{"compound": "a-Al0.6Si0.34Sr0.06O1.362N0.186", "method": "ML-r2SCAN meta-GGA", "remark": "a learned potential made the glass", "estimated gap with tail states [eV]": 3.6}
{"compound": "amorphous As41S49Te10", "method": "ML-HSE06 hybrid DFT", "remark": "a learned potential made the glass", "estimated gap without tail states [eV]": 2.3}
{"compound": "a-La0.63Ta0.37O0.935N0.623", "method": "ML-r2SCAN meta-GGA", "remark": "a learned potential made the glass", "estimated gap with tail states [eV]": 2.8}
{"compound": "amorphous 69.5Y2O3-23.7SrO-6.8SiO2 (mol%)", "method": "ML-r2SCAN meta-GGA", "remark": "a learned potential made the glass", "estimated gap with tail states [eV]": 3.8}
{"compound": "a-As24Ga9Ge5S62", "method": "ML-HSE06 hybrid DFT", "remark": "a learned potential made the glass", "estimated gap without tail states [eV]": 2.6}
{"compound": "a-Si17Ga9Te42Se32", "method": "ML-r2SCAN+D3", "remark": "a learned potential made the glass", "estimated gap without tail states [eV]": 1.3}
{"compound": "a-Ge34Sb9S57", "method": "ML-HSE06 hybrid DFT", "remark": "a learned potential made the glass", "estimated gap without tail states [eV]": 2.4}
{"compound": "amorphous 91Ga2O3-9La2O3 (mol%)", "method": "ML-r2SCAN meta-GGA", "remark": "a learned potential made the glass", "estimated gap with tail states [eV]": 3.3}
{"compound": "amorphous Mg50As40Y10 oxide", "method": "ML-HSE06 hybrid DFT", "remark": "a learned potential made the glass", "estimated gap with tail states [eV]": 4.8}
{"compound": "a-As30Ga9Se61", "method": "ML-HSE06 hybrid DFT", "remark": "a learned potential made the glass", "estimated gap without tail states [eV]": 2.1}
{"compound": "a-As27Sn9Y21Se40Te3", "method": "ML-HSE06 hybrid DFT", "remark": "a learned potential made the glass", "estimated gap without tail states [eV]": 2.1}
{"compound": "amorphous 71.8SiO2-28.2Al2O3 (mol%)", "method": "ML-r2SCAN meta-GGA", "remark": "a learned potential made the glass", "estimated gap with tail states [eV]": 4.6}
{"compound": "amorphous Si56Al32Y12 oxynitride with 20% N", "method": "ML-r2SCAN meta-GGA", "remark": "a learned potential made the glass", "estimated gap with tail states [eV]": 3.7}
{"compound": "amorphous La53Sb47 oxide", "method": "ML-r2SCAN meta-GGA", "remark": "a learned potential made the glass", "estimated gap with tail states [eV]": 3.3}
{"compound": "a-Si0.83Ta0.17O1.516N0.379", "method": "ML-HSE06 hybrid DFT", "remark": "a learned potential made the glass", "estimated gap with tail states [eV]": 3.6}
{"compound": "amorphous 81.7SiO2-7.5La2O3-10.8MgO (mol%)", "method": "ML-HSE06 hybrid DFT", "remark": "a learned potential made the glass", "estimated gap with tail states [eV]": 5.7}
{"compound": "a-Mg0.52Al0.48O0.62N0.413", "method": "ML-HSE06 hybrid DFT", "remark": "a learned potential made the glass", "estimated gap with tail states [eV]": 3.2}
{"compound": "amorphous Si78Mg17Y5 oxynitride with 39% N", "method": "ML-HSE06 hybrid DFT", "remark": "a learned potential made the glass", "estimated gap with tail states [eV]": 4.4}
{"compound": "amorphous 64.5SiO2-26.2MgO-9.3Sc2O3 (mol%)", "method": "ML-HSE06 hybrid DFT", "remark": "a learned potential made the glass", "estimated gap with tail states [eV]": 5.6}
{"compound": "a-Ge40Sb12Se4Te44", "method": "ML-HSE06 hybrid DFT", "remark": "a learned potential made the glass", "estimated gap without tail states [eV]": 1.2}
{"compound": "a-Ge29Ga10Se61", "method": "ML-r2SCAN+D3", "remark": "a learned potential made the glass", "estimated gap without tail states [eV]": 1.7}
{"compound": "a-As15Si8Se77", "method": "ML-HSE06 hybrid DFT", "remark": "a learned potential made the glass", "estimated gap without tail states [eV]": 2.3}
{"compound": "amorphous Si39La33Ni28 oxynitride with 20% N", "method": "ML-HSE06 hybrid DFT", "remark": "a learned potential made the glass", "estimated gap with tail states [eV]": 4.0}
{"compound": "amorphous Ta61Mg18Sr13Si8 oxide", "method": "ML-HSE06 hybrid DFT", "remark": "a learned potential made the glass", "estimated gap with tail states [eV]": 4.8}
{"compound": "a-Y0.54Si0.32Ta0.14O1.643N0.105", "method": "ML-HSE06 hybrid DFT", "remark": "a learned potential made the glass", "estimated gap with tail states [eV]": 4.8}
{"compound": "a-Sb27S43Se30", "method": "ML-r2SCAN+D3", "remark": "a learned potential made the glass", "estimated gap without tail states [eV]": 1.2}
{"compound": "a-Si0.89Sc0.06Al0.05O1.274N0.448", "method": "ML-HSE06 hybrid DFT", "remark": "a learned potential made the glass", "estimated gap with tail states [eV]": 4.5}
{"compound": "a-Si15As5Se52Te28", "method": "ML-HSE06 hybrid DFT", "remark": "a learned potential made the glass", "estimated gap without tail states [eV]": 1.9}
{"compound": "amorphous 59.1SiO2-21.4Al2O3-15.1SrO-4.4Y2O3 (mol%)", "method": "ML-HSE06 hybrid DFT", "remark": "a learned potential made the glass", "estimated gap with tail states [eV]": 5.6}
{"compound": "a-Si62Se38", "method": "ML-HSE06 hybrid DFT", "remark": "a learned potential made the glass", "estimated gap without tail states [eV]": 2.2}
{"compound": "amorphous Si62Ta30Al8 oxide", "method": "ML-r2SCAN meta-GGA", "remark": "a learned potential made the glass", "estimated gap with tail states [eV]": 3.9}
{"compound": "amorphous Si71Mg24Ti5 oxynitride with 31% N", "method": "ML-HSE06 hybrid DFT", "remark": "a learned potential made the glass", "estimated gap with tail states [eV]": 3.5}